Machine-learning estimates, not calculations

the Ti2InN(10-10) (P63/mmc)/niobium tetratelluride (110) (P4/mcc) interface was studied in ML-predicted r²SCAN+rVV10, where its work per unit area to separate the interface into two free surfaces equals 0.96 J/m².
the niobium monoxide (100) (Pm-3m)/Ca4Sb2O(001) (I4/mmm) interface was studied in ML-predicted r²SCAN+rVV10 (remark: this method failed a lab check: work of separation), where its work per unit area to separate the interface into two free surfaces equals 1.15 J/m².
the aluminum(100) (Fm-3m)/Ta2Ni(211) (I4/mcm) interface was studied in ML-predicted r²SCAN+rVV10, where its work per unit area to separate the interface into two free surfaces equals 4.32 J/m².
I4/mmm SrGa4(101) on Fm-3m TiN(100) was studied in ML-predicted r²SCAN+rVV10, where its work per unit area to separate the interface into two free surfaces equals 1.13 J/m².
the calcium cyanamide (01-12) (R-3m)/lanthanum aluminate (110) (Pm-3m) interface was studied in ML-predicted r²SCAN+rVV10, where its work per unit area to separate the interface into two free surfaces equals 1.51 J/m².
Fd-3m YIr2(111) on I4/mmm Gd2BiO2(001) was studied in ML-predicted r²SCAN+rVV10, where its work per unit area to separate the interface into two free surfaces equals 2.91 J/m².
the NbPd3(112) (I4/mmm)/SrCaGe(001) (Pnma) interface was studied in ML-predicted r²SCAN+rVV10 (remark: this method failed a lab check: work of separation), where its work per unit area to separate the interface into two free surfaces equals 2.05 J/m².
Within ML-predicted r²SCAN+rVV10, the tantalum(110) (Im-3m)/lithium sulfide (110) (Fm-3m) interface (remark: this method failed a lab check: work of separation) is found to have a work per unit area to separate the interface into two free surfaces of 1.38 J/m².
Within ML-predicted r²SCAN+rVV10, the Ru2Si(010) (Pnma)/AlTi4N3(0001) (P63/mmc) interface is found to have a work per unit area to separate the interface into two free surfaces of 5.63 J/m².
Within ML-predicted r²SCAN+rVV10, the titanium trisulfide (001) (P21/m)/RuGe(100) (P213) interface is found to have a work per unit area to separate the interface into two free surfaces of 1.18 J/m².
the NbAu2(11-20) (P6/mmm)/tin(100) (I41/amd) interface was studied in ML-predicted r²SCAN+rVV10, where its work per unit area to separate the interface into two free surfaces equals 2.27 J/m².
cerium(001) on rock salt-structured hafnium carbide (110) was studied in ML-predicted r²SCAN+rVV10 (remark: this method has passed no lab check, and failed one on pairs that react), where its reversible work per unit area to separate the interface into two free surfaces equals 3.95 J/m².
the lead sulfide (111) (Fm-3m)/tungsten disulfide (0001) (P63/mmc) interface was studied in ML-predicted r²SCAN+rVV10, where its work per unit area to separate the interface into two free surfaces equals 0.25 J/m².
Within ML-predicted r²SCAN+rVV10, the LiPd(0001) (P-6m2)/yttrium dihydride (111) (Fm-3m) interface is found to have a work per unit area to separate the interface into two free surfaces of 2.53 J/m².
Within ML-predicted r²SCAN+rVV10, Ce(111) on ZrSiO4(100) (zircon structure) (remark: this method failed a lab check: a work of adhesion's change between two substrates) is found to have a reversible work per unit area to separate the interface into two free surfaces of 1.62 J/m².
Within ML-predicted r²SCAN+rVV10, silver(111) on MnP-structured palladium monosilicide (111) (remark: this method has passed no lab check, and failed one on pairs that react) is found to have a reversible work per unit area to separate the interface into two free surfaces of 2.06 J/m².
Within ML-predicted r²SCAN+rVV10, the PdCoO2(01-12) (R-3m)/molybdenum diselenide (0001) (P63/mmc) interface (remark: this method failed a lab check: work of separation) is found to have a work per unit area to separate the interface into two free surfaces of 0.63 J/m².
the rhenium(0001) (P63/mmc)/HgIn(10-14) (R-3m) interface was studied in ML-predicted r²SCAN+rVV10, where its work per unit area to separate the interface into two free surfaces equals 2.31 J/m².
the indium bismuthide (001) (P4/nmm)/YPt2(100) (Fd-3m) interface was studied in ML-predicted r²SCAN+rVV10, where its work per unit area to separate the interface into two free surfaces equals 1.92 J/m².
Within ML-predicted r²SCAN+rVV10, the carbon(0001) (P63/mmc)/iron rhodium (100) (Pm-3m) interface is found to have a work per unit area to separate the interface into two free surfaces of 1.36 J/m².
the 6H silicon carbide (0001)A/barium iodide (001) (Pnma) interface was studied in ML-predicted r²SCAN+rVV10, where its work per unit area to separate the interface into two free surfaces equals 0.79 J/m².
Within ML-predicted r²SCAN+rVV10, the tantalum disilicide (0001) (P6422)/Ag2BaSnS4(010) (I222) interface (remark: this method failed a lab check: work of separation) is found to have a work per unit area to separate the interface into two free surfaces of 1.38 J/m².
the nickel(100) (Fm-3m)/Mo3Al2C(100) (P4132) interface was studied in ML-predicted r²SCAN+rVV10, where its work per unit area to separate the interface into two free surfaces equals 4.7 J/m².
Within ML-predicted r²SCAN+rVV10, Fm-3m Ag(110) on Fm-3m NdS(100) is found to have a work per unit area to separate the interface into two free surfaces of 1.31 J/m².
Within ML-predicted r²SCAN+rVV10, the Nb4O5(201) (P42/nmc)/Ag2SiS3(10-1) (P21/c) interface (remark: this method failed a lab check: work of separation) is found to have a work per unit area to separate the interface into two free surfaces of 0.95 J/m².
Fm-3m Ir(100) on Fd-3m ZnFe2O4(100) was studied in ML-predicted r²SCAN+rVV10 (remark: this method failed a lab check: work of separation), where its work per unit area to separate the interface into two free surfaces equals 2.7 J/m².
Pm-3m HoTl(111) on Ibam Ti6Ge5(110) was studied in ML-predicted r²SCAN+rVV10, where its work per unit area to separate the interface into two free surfaces equals 2.6 J/m².
the barium antimonate (11-20) (P-31m)/rubidium azide (112) (I4/mcm) interface was studied in ML-predicted r²SCAN+rVV10, where its work per unit area to separate the interface into two free surfaces equals 0.72 J/m².
the yttrium disilicide (001) (I41/amd)/molybdenum phosphide (0001) (P-6m2) interface was studied in ML-predicted r²SCAN+rVV10, where its work per unit area to separate the interface into two free surfaces equals 4.8 J/m².
Within ML-predicted r²SCAN+rVV10, Pm-3m ZrRu(110) on I-42d ZnSnSb2(110) (remark: this method failed a lab check: work of separation) is found to have a work per unit area to separate the interface into two free surfaces of 2.17 J/m².
Within ML-predicted r²SCAN+rVV10, the Ca4P2O(001) (I4/mmm)/lithium hydride (100) (Fm-3m) interface is found to have a work per unit area to separate the interface into two free surfaces of 0.44 J/m².
Fm-3m SrS(100) on Fdd2 Ba3P4(100) was studied in ML-predicted r²SCAN+rVV10, where its work per unit area to separate the interface into two free surfaces equals 0.4 J/m².